ML estimates for materials that may not exist (not simulated directly)

SCrCd2O6 [P1] by ML-r2SCAN+U -> S-wave velocity V_S 2.58 km s⁻¹
Hf3NbRuPb4O3 [P-1] by ML-r²SCAN -> S-wave velocity V_S 1.59 km s⁻¹
N4H5LiO6 [P21] by ML-r2SCAN+rVV10 -> S-wave velocity V_S 2.32 km s⁻¹
Hf7MgTa2B6C4 [Pmmm] by ML-r²SCAN -> S-wave velocity V_S 3.81 km s⁻¹